# Properties predicted by machine learning for materials that may not exist

1. RbGa3 (I-4m2): ML-HSE06 predicted band-gap energy 0.52 eV